Neural-network predictions for known or invented materials (not simulated directly).

Task: estimate the ML-r2SCANh result for monoclinic ordered Ba0.2Sr0.8O (C2/m, monoclinic).
Answer: clamped-ion dielectric permittivity ε(∞) 3.46

Task: estimate the ML-r2SCAN+rVV10 with HSE06 band edges result for Fm-3m SrS (100) with an I4_1/amd YSi2 (101) overlayer, lattice match 2 (remark: this method failed a lab check).
Answer: E_c − E_F at the interface 0.87 eV

Q: What does ML-r2SCAN+rVV10 with HSE06 band edges give for P4_2/nmc ZrO2 (001) deposited on P4_2/mnm SnO2 (100), lattice match 2?
A: The hole barrier from the film into the substrate is -0.17 eV.

Q: What does ML-r2SCAN give for trigonal Co10Ho3Mn2 (10-13) (P-3m1, trigonal)?
A: The surface formation energy is 2.00 J/m2.

Q: What does ML-r2SCAN+rVV10 give for orthorhombic CuInZn (110) (Imma, orthorhombic)?
A: The E_vac − E_F is 4.31 eV.

Q: What does ML-r2SCAN give for rhombohedral AlFeIrV (10-14) (R-3c, rhombohedral)?
A: The surface formation energy is 2.59 J/m2.

Task: estimate the ML-r2SCAN+U result for orthorhombic O7Sn2Zn2 (Pbam, orthorhombic) (remark: without LO-TO splitting).
Answer: highest Γ-point phonon frequency 842 cm-1

Task: estimate the ML-r2SCAN+rVV10 with HSE06 band edges result for Im-3m Ta(110) on Cmc21 HfGeTe4(010) (remark: this method failed a lab check).
Answer: E_c − E_F at the interface 0.27 eV

Q: What does ML-r2SCAN+rVV10 give for tetragonal Be4MgS5 (I-4, tetragonal) (temperature: 300)?
A: The Tr(κ_L)/3 of the isotopically pure material at 300 K (BTE, r2SCAN functional) is 36 W m-1 K-1.

Q: What does an ML model of a dielectric-dependent hybrid with spin–orbit coupling give for SrZr0.25Sn0.75O3/YSc0.5In0.5O3 on SrHfO3(001) (remark: this method failed a lab check)?
A: The hole barrier from the first layer into the second layer is -0.62 eV.

Task: estimate the ML-r2SCAN+rVV10 result for rhombohedral HfNiO3 (R-3, rhombohedral).
Answer: Tr(κ_L)/3 of the isotopically pure material at 300 K (BTE, r2SCAN functional) 9.4 W m-1 K-1

Q: What does ML-HSE06 give for the (10-10) surface of CsNiI3 (P63/mmc) (from the bulk band edges)?
A: The VBM depth below vacuum is 5.57 eV.

Task: estimate the ML-r2SCAN result for orthorhombic Ga2RhZr (Cmcm, orthorhombic).
Answer: bulk elastic modulus 150 GPa

Task: estimate the ML-HSE06 result for monoclinic InO6SiV (P2/m, monoclinic).
Answer: formation energy per atom -2.23 eV per atom

Task: estimate the ML model of the study of adsorption in HSE06 (starting from r2SCAN's structures) result for hexagonal BNdPt2 (11-21) (P6_222, hexagonal).
Answer: O adsorption energy (HSE06) -1.57 eV

Q: What does ML-r2SCAN give for a film of MnW on a-HfO2, with 4.5 O/nm² at the interface (remark: a learned potential made the glass; this method failed a lab check)?
A: The effective work function (EWF) is 4.34 eV.

Task: estimate the ML-HSE06 result for monoclinic Be2GeO14Si3Sr4 (Cm, monoclinic).
Answer: clamped-ion dielectric permittivity ε(∞) 2.75

Q: What does ML-r2SCAN with HSE06's shift give for As-Se-Ag glass (41 at.% Se and 18 at.% Ag, balance As) (remark: a learned potential made the glass; this method failed a lab check)?
A: The predicted E_g (Tauc) is 0.80 eV.

Q: What does ML-r2SCAN+rVV10 with HSE06 band edges give for Fm-3m Rb2TeCl6 (100) with a P6_3/mmc Ru (10-10) overlayer (remark: this method failed a lab check)?
A: The E_c − E_F at the interface is 0.99 eV.

Q: What does ML-HSE06 with spin–orbit coupling give for the GaAs1−xSbx (x = 0.9375)/GaAs1−xSbx (x = 0.875) heterojunction grown on InAs(001) (remark: this method failed a lab check)?
A: The hole barrier from the first layer into the second layer is 0.02 eV.

Task: estimate the ML-HSE06 with spin-orbit coupling where it matters, over all directions result for tetragonal Ag2MnS4Sn (I-4m2, tetragonal).
Answer: conduction-band effective mass 0.219 m0

Task: estimate the ML-r2SCAN+rVV10 with HSE06 band edges result for La_Hg in tetragonal CdHgTe4Zn2 (I-42m, tetragonal) (under the most favorable growth conditions for the defect) (remark: further charges may be stable).
Answer: defect formation enthalpy with the Fermi energy at midgap 1.78 eV

Task: estimate the ML-r2SCAN+rVV10 result for zinc calcium lanthanum oxide glass (Zn0.39Ca0.33La0.28O1.14) (remark: a learned potential made the glass).
Answer: mass per unit volume 4.98 g cm⁻³

Q: What does ML-r2SCAN give for cubic AuNi4Zn3 (Im-3m, cubic)?
A: The shear modulus G is 61 GPa.

Q: What does ML-r2SCAN+rVV10 with HSE06 band edges give for TiAl (101) in contact with Ga2O3 (0001) (corundum structure)?
A: The E_c − E_F at the interface is 0.61 eV.

Q: What does ML-r2SCAN+rVV10 with HSE06 band edges give for Cd_i in cubic ordered Zn0.25Cd0.75S (P-43m, cubic) (remark: further charges may be stable)?
A: The transition level ε(0/1+) measured from the VBM is 2.25 eV.

Task: estimate the ML-r2SCAN+rVV10 result for the Cr (110)/1L-antimonene contact.
Answer: work of separation without relaxation 1.81 J/m2

Q: What does ML-HSE06 give for a (100) slab of triclinic niobium trisulphide (NbS3) (P-1, triclinic) (from the bulk band edges)?
A: The VBM depth below vacuum is 5.19 eV.

Task: estimate the ML-r2SCAN+rVV10 result for orthorhombic BeGeN2 (210) (Pna2_1, orthorhombic).
Answer: VBM depth below vacuum 5.88 eV

Q: What does ML-r2SCAN give for orthorhombic GaGePSn (P2_12_12_1, orthorhombic)?
A: The bulk elastic modulus is 66 GPa.

Q: What does ML-HSE06+D3 give for monoclinic AlCsS2 (C2/c, monoclinic)?
A: The predicted electronic band gap is 4.68 eV.

Task: estimate the ML-r2SCAN result for monoclinic Ni8SbSi2 (C2/m, monoclinic).
Answer: shear modulus G 59 GPa